ML-r²SCAN gives Sr3Mg7Ag2 (R-3m) an orientation-averaged linear expansion coefficient α(300 K) of 19 ppm/°C.